Output of a DFT surrogate

Compound & Space group & Functional & Predicted band gap E$_g$ [eV] \\
\hline
Mn3Sn2V(PO4)6 & R3 & ML-HSE06 & 1.70 \\
Cu$_2$Ge$_2$Te$_3$ & Cm, #8 & ML-HSE06 & 0.20 \\
Sb4SiTeSe2 & P2/m & ML-HSE06 & 0.00 \\
Co$_2$CrGaO$_6$ & R3, #146 & ML-HSE06 & 3.67 \\
Lu$_{12}$O$_{25}$Tl$_6$ & C2, #5 & ML-HSE06 & 2.21 \\
As$_4$Co$_7$CuO$_{24}$Sr$_4$ & Cm, #8 & ML-HSE06 & 2.34 \\
F$_4$LiMgNa & I$\bar{4}$, #82 & ML-HSE06 & 8.82 \\
Fr$_2$O$_3$Sn$_2$ & Pnma, #62 & ML-G0W0 with spin-orbit coupling & 3.77 \\
ordered Mg$_{0.5}$Zn$_{0.5}$As$_2$ & P222$_1$, #17 & ML-G0W0 with spin-orbit coupling & 1.69 \\
Al6MnGe2Se14 & P4/nmm & ML-HSE06 & 2.10 \\
LiCuHf₂Te₂Se & No. 160 & ML-HSE06 & 0.03 \\
Ac$_4$AlH$_2$O$_8$P$_3$ & I$\bar{4}$3m, #217 & ML-HSE06 & 3.36 \\
Be$_2$Br$_6$Hg & I$\bar{4}$2d, #122 & ML-HSE06 & 3.72 \\
Cr$_2$Se$_{16}$Sn$_3$Y$_3$ & P2, #3 & ML-HSE06 & 0.08 \\
ordered Cd$_{0.2}$Zn$_{0.8}$Te & P3m1, #156 & ML-HSE06 & 1.84 \\
F$_{12}$Li$_2$MnNa$_4$Nb$_2$ & P2$_1$/c, #14 & ML-HSE06 & 2.61 \\